Estimated by a model fitted to DFT

compound	symmetry	system	functional	result
bixbyite indium oxide	Ia$\bar{3}$	molybdenum–phosphorus complex (Mo$_\text{In}$–P$_\text{O}$)	ML-predicted hybrid DFT (HSE06)	pairing energy (> 0 is attractive) for Mo$_\text{In}$ (q = +3) + P$_\text{O}$ (q = +5) → (Mo$_\text{In}$–P$_\text{O}$) (q = +8) -3.83 eV
zinc-blende ZnSe	F-43m	Cl on Se's site next to Ga on Se's site	ML-predicted hybrid DFT (HSE06)	pairing energy (> 0 is attractive) for Cl$_\text{Se}$ (q = +1) + Ga$_\text{Se}$ (q = -1) → (Cl$_\text{Se}$–Ga$_\text{Se}$) (q = 0) 0.64 eV
wurtzite AlN	P63mc	Ag on Al's site next to Y on Al's site	ML-estimated hybrid DFT (HSE06)	pairing energy (> 0 is attractive) for Ag$_\text{Al}$ (q = +1) + Y$_\text{Al}$ (q = 0) → (Ag$_\text{Al}$–Y$_\text{Al}$) (q = +1) 0.16 eV
CuAu-I ordered In$_{0.5}$Ga$_{0.5}$As	P$\bar{4}$m2	hafnium–copper complex (Hf$_\text{Ga}$–Cu$_\text{i}$), long-range-ordered alloy	ML-predicted hybrid DFT (HSE06)	pairing energy (> 0 is attractive) for Hf$_\text{Ga}$ (q = +1) + Cu$_\text{i}$ (q = +1) → (Hf$_\text{Ga}$–Cu$_\text{i}$) (q = +2) -0.18 eV
m-hafnium oxide	-	tellurium–nitrogen complex (Te$_\text{O}$–N$_\text{i}$)	ML-estimated hybrid DFT (HSE06)	pairing energy (> 0 is attractive) for neutral defects 0.65 eV
baddeleyite (zirconia)	-	complex formed by a fluorine-for-oxygen substitution and the vanadium interstitial	surrogate hybrid DFT (HSE06)	pairing energy (> 0 is attractive) for F$_\text{O}$ (q = +1) + vanadium$_\text{i}$ (q = 0) → (F$_\text{O}$–vanadium$_\text{i}$) (q = +1) 0.06 eV
GaP (gallium phosphide)	-	chlorine–fluorine complex (Cl$_\text{P}$–F$_\text{i}$)	surrogate hybrid DFT (HSE06)	pairing energy (> 0 is attractive) for Fermi level in the middle of the gap 1.33 eV
C	Fd-3m	Al on C's site next to Ba on C's site	ML-hybrid DFT (HSE06)	pairing energy (> 0 is attractive) for Fermi level in the middle of the gap 3.44 eV
cubic yttrium oxide	-	aluminum–lanthanum complex (Al$_\text{Y}$–La$_\text{Y}$)	ML-hybrid DFT (HSE06)	pairing energy (> 0 is attractive) for neutral defects 0.24 eV
alpha-quartz germanium dioxide	-	phosphorus–lithium complex (P$_\text{Ge}$–Li$_\text{i}$)	surrogate hybrid DFT (HSE06)	pairing energy (> 0 is attractive) for P$_\text{Ge}$ (q = +1) + Li$_\text{i}$ (q = -1) → (P$_\text{Ge}$–Li$_\text{i}$) (q = 0) 1.71 eV
ZnO (zinc oxide)	-	copper–molybdenum complex (Cu$_\text{Zn}$–Mo$_\text{Zn}$)	estimated hybrid DFT (HSE06)	pairing energy (> 0 is attractive) for Cu$_\text{Zn}$ (q = 0) + Mo$_\text{Zn}$ (q = +1) → (Cu$_\text{Zn}$–Mo$_\text{Zn}$) (q = +1) 0.39 eV
zinc blende silicon carbide	-	arsenic–ruthenium complex (As$_\text{C}$–Ru$_\text{C}$)	estimated hybrid DFT (HSE06)	pairing energy (> 0 is attractive) for Fermi level in the middle of the gap -0.64 eV
zinc-blende AlAs	F-43m	Sr on Al's site next to interstitial vanadium (V, which isn't a vacancy)	ML-predicted hybrid DFT (HSE06)	pairing energy (> 0 is attractive) for neutral defects 1.99 eV
corundum (alumina)	-	manganese–tungsten complex (Mn$_\text{Al}$–W$_\text{Al}$)	ML-estimated hybrid DFT (HSE06)	pairing energy (> 0 is attractive) for Mn$_\text{Al}$ (q = -1) + W$_\text{Al}$ (q = 0) → (Mn$_\text{Al}$–W$_\text{Al}$) (q = -1) 0.52 eV
GaAs (gallium arsenide)	-	lithium–lithium complex (Li$_\text{Ga}$–Li$_\text{Ga}$)	ML-hybrid DFT (HSE06)	pairing energy (> 0 is attractive) for Li$_\text{Ga}$ (q = -1) + Li$_\text{Ga}$ (q = -1) → (Li$_\text{Ga}$–Li$_\text{Ga}$) (q = -2) 0.21 eV
Si (silicon)	-	vacancy–chromium complex (V$_\text{Si}$–Cr$_\text{i}$)	surrogate hybrid DFT (HSE06)	pairing energy (> 0 is attractive) for neutral defects 2.87 eV
α-quartz silica	-	magnesium–carbon complex (Mg$_\text{Si}$–C$_\text{i}$)	ML-estimated hybrid DFT (HSE06)	pairing energy (> 0 is attractive) for Mg$_\text{Si}$ (q = -2) + C$_\text{i}$ (q = +1) → (Mg$_\text{Si}$–C$_\text{i}$) (q = -1) 3.24 eV
GaSb (gallium antimonide)	-	silver–yttrium complex (Ag$_\text{Ga}$–Y$_\text{Ga}$)	estimated hybrid DFT (HSE06)	pairing energy (> 0 is attractive) for Fermi level in the middle of the gap 0 eV
GaN (gallium nitride)	-	indium–chlorine complex (In$_\text{Ga}$–Cl$_\text{i}$)	ML-predicted hybrid DFT (HSE06)	pairing energy (> 0 is attractive) for neutral defects 0.13 eV
molybdenite (molybdenum disulfide)	P6$_3$/mmc	gallium–titanium complex (Ga$_\text{Mo}$–Ti$_\text{Mo}$)	surrogate hybrid DFT (HSE06)	pairing energy (> 0 is attractive) for Fermi level at the conduction band minimum -1.62 eV
HfZrO4	Pc	Li on Zr's site next to Y on Zr's site, an ordered alloy	estimated hybrid DFT (HSE06)	pairing energy (> 0 is attractive) for neutral defects 1.13 eV
HfSiO$_4$ (hafnium silicate)	I4$_1$/amd	beryllium–oxygen complex (Be$_\text{Hf}$–O$_\text{i}$)	ML-predicted hybrid DFT (HSE06)	pairing energy (> 0 is attractive) for neutral defects 2.7 eV
β-silicon nitride	-	germanium–phosphorus complex (Ge$_\text{Si}$–P$_\text{Si}$)	estimated hybrid DFT (HSE06)	pairing energy (> 0 is attractive) for Fermi level at the conduction band minimum -1.52 eV
diamond-cubic Ge	Fd-3m	Te on Ge's site next to interstitial O	ML-hybrid DFT (HSE06)	pairing energy (> 0 is attractive) for Te$_\text{Ge}$ (q = +2) + O$_\text{i}$ (q = 0) → (Te$_\text{Ge}$–O$_\text{i}$) (q = +2) 0.11 eV
rutile SnO2	P42/mnm	interstitial F next to interstitial N	ML-hybrid DFT (HSE06)	pairing energy (> 0 is attractive) for Fermi level at the conduction band minimum 0.16 eV
α-tin monoxide	P4/nmm	molybdenum–sulfur complex (Mo$_\text{Sn}$–S$_\text{O}$)	estimated hybrid DFT (HSE06)	pairing energy (> 0 is attractive) for neutral defects 0.07 eV
alpha-beryllium oxide	-	beryllium–chlorine complex (Be$_\text{i}$–Cl$_\text{i}$)	ML-hybrid DFT (HSE06)	pairing energy (> 0 is attractive) for neutral defects 2.73 eV
zircon-type ZrSiO$_4$	-	vacancy–lithium complex (V$_\text{Zr}$–Li$_\text{i}$)	estimated hybrid DFT (HSE06)	pairing energy (> 0 is attractive) for V$_\text{Zr}$ (q = 0) + Li$_\text{i}$ (q = +1) → (V$_\text{Zr}$–Li$_\text{i}$) (q = +1) 1.82 eV
MgO (magnesium oxide)	-	barium–bromine complex (Ba$_\text{Mg}$–Br$_\text{O}$)	ML-predicted hybrid DFT (HSE06)	pairing energy (> 0 is attractive) for Ba$_\text{Mg}$ (q = 0) + Br$_\text{O}$ (q = -1) → (Ba$_\text{Mg}$–Br$_\text{O}$) (q = -1) 0.69 eV
BN	F-43m	C on N's site next to interstitial F	surrogate hybrid DFT (HSE06)	pairing energy (> 0 is attractive) for C$_\text{N}$ (q = 0) + F$_\text{i}$ (q = +1) → (C$_\text{N}$–F$_\text{i}$) (q = +1) 2.17 eV
InGaZnO$_4$ (IGZO)	P2/m	zirconium–vacancy complex (Zr$_\text{Zn}$–V$_\text{O}$), long-range-ordered alloy	ML-hybrid DFT (HSE06)	pairing energy (> 0 is attractive) for neutral defects -0.16 eV
zinc blende Si$_{0.5}$Ge$_{0.5}$	-	silver–iodine complex (Ag$_\text{Ge}$–I$_\text{Si}$), long-range-ordered alloy	ML-predicted hybrid DFT (HSE06)	pairing energy (> 0 is attractive) for Fermi level at the conduction band minimum 1.44 eV